Estimates for ideal, clean interfaces

We ran ML-r²SCAN+rVV10 on a Fm-3m PbSe (110)/F-43m BeS (110) junction and found that its separation work is 0.35 J/m².

When a Pm-3m TmMg (110)/F-43m YNiBi (110) junction is calculated with ML-r²SCAN+rVV10 (remark: this method failed a lab check: work of separation), the separation work is 2.15 J/m².

When Fm-3m Al(100) on P42/mnm MgF2(110) is calculated with ML-r²SCAN+rVV10 (remark: this method failed a lab check: work of separation), the separation work is 0.46 J/m².

When a Pbam Y4C5 (110)/P42/mnm Ti2N (111) junction is calculated with ML-r²SCAN+rVV10, the separation work is 2.93 J/m².

We ran ML-r²SCAN+rVV10 on an Im-3m Nb (110)/P41212 SiO2 (101) junction (remark: this method failed a lab check: work of separation) and found that its separation work is 2.72 J/m².

We ran ML-r²SCAN+rVV10 on an I4/mmm SrGa4 (112)/R-3m HgIn (11-20) junction and found that its separation work is 1.21 J/m².

When a R-3 CaSnO3 (0001)/Cmc21 Mg2PN3 (100) junction is calculated with ML-r²SCAN+rVV10, the separation work is 1.34 J/m².

We ran ML-r²SCAN+rVV10 on a P-1 Te3SeO8 (001)/P63mc CdS (11-20) junction and found that its separation work is 0.23 J/m².

When Pa-3 PdSb2(111) on Pnma Sr2Si(100) is calculated with ML-r²SCAN+rVV10 (remark: this method failed a lab check: work of separation), the separation work is 1.94 J/m².

When a Pm-3m LaPd3 (111)/P-3m1 CaMg2N2 (0001) junction is calculated with ML-r²SCAN+rVV10 (remark: this method failed a lab check: work of separation), the separation work is 1.49 J/m².

When an Imm2 Cu2SnTe3 (010)/Pnma Pt2Ge3 (100) junction is calculated with ML-r²SCAN+rVV10, the separation work is 1.51 J/m².

When the BaF2 (111) (fluorite type)–NiAl (110) interface is calculated with ML-r²SCAN+rVV10 (remark: this method failed a lab check: a work of adhesion's change between two substrates), the ideal work of separation (W_sep) is 0.75 J/m².

When a Fm-3m Al (111)/P63mc MoN (10-10) junction is calculated with ML-r²SCAN+rVV10, the separation work is 2.55 J/m².

We ran ML-r²SCAN+rVV10 on a Fm-3m LaTe (100)/Fm-3m NdSb (100) junction and found that its separation work is 1.28 J/m².

We ran ML-r²SCAN+rVV10 on a P-421c Pd4S (001)/R-3m SnSb2Te4 (0001) junction (remark: this method failed a lab check: work of separation) and found that its separation work is 1.87 J/m².

We ran ML-r²SCAN+rVV10 on a Fm-3m TiN (100)/P-3m1 SrZn2P2 (0001) junction (remark: this method failed a lab check: work of separation) and found that its separation work is 0.9 J/m².

We ran ML-r²SCAN+rVV10 on a R-3m TlErS2 (0001)/Fm-3m HfO2 (111) junction and found that its separation work is 0.22 J/m².

When a Pnma Fe3C (110)/Fd-3m NdPt2 (111) junction is calculated with ML-r²SCAN+rVV10, the separation work is 3.47 J/m².

When a Pm-3n V3Ge (110)/Pbam PbZrO3 (100) junction is calculated with ML-r²SCAN+rVV10 (remark: this method failed a lab check: work of separation), the separation work is 2.62 J/m².

We ran ML-r²SCAN+rVV10 on a Pm-3m LaCd (100)/P6/mmm TaB2 (10-11) junction and found that its separation work is 2.57 J/m².

We ran ML-r²SCAN+rVV10 on Cmcm ScGe(001) on Cmcm V2B3(111) and found that its separation work is 2.52 J/m².

We ran ML-r²SCAN+rVV10 on Pm-3m HoTl(111) on Fm-3m Ir(100) and found that its separation work is 4.38 J/m².

When a P42/mnm CoGa3 (001)/Fm-3m Ac (100) junction is calculated with ML-r²SCAN+rVV10, the separation work is 2.45 J/m².

We ran ML-r²SCAN+rVV10 on a P63/mmc Tc (0001)/F-43m GaN (111)A junction (remark: this method failed a lab check: work of separation) and found that its separation work is 4 J/m².

When a P63/mmc Hf (10-11)/P6/mmm TaB2 (10-11) junction is calculated with ML-r²SCAN+rVV10, the separation work is 4.34 J/m².

We ran ML-r²SCAN+rVV10 on a Fm-3m Rb2TeCl6 (111)/I41/amd YVO4 (100) junction and found that its separation work is 0.52 J/m².

When the WSi2 (001) (molybdenum disilicide type)–Ce (001) interface is calculated with ML-r²SCAN+rVV10 (remark: this method has passed no lab check, and failed one on pairs that react), the ideal work of separation (W_sep) is 3.47 J/m².

When a R-3c InF3 (0001)/Cmc21 Si2N2O (010) junction is calculated with ML-r²SCAN+rVV10, the separation work is 1.76 J/m².

When a Fm-3m PtSn2 (111)/R32 Ni3S2 (21-31) junction is calculated with ML-r²SCAN+rVV10, the separation work is 0.86 J/m².

We ran ML-r²SCAN+rVV10 on a Pm-3n Mo3Si (111)/Fm-3m K2Te (111) junction (remark: this method failed a lab check: work of separation) and found that its separation work is 0.81 J/m².

We ran ML-r²SCAN+rVV10 on the SiO2 (001) (α-cristobalite structure)–Ca (111) interface (remark: this method failed a lab check: a work of adhesion's change between two substrates) and found that its ideal work of separation (W_sep) is 2.82 J/m².

When a Pnma NiGe (101)/Fm-3m Co2FeAl (111) junction is calculated with ML-r²SCAN+rVV10, the separation work is 4.22 J/m².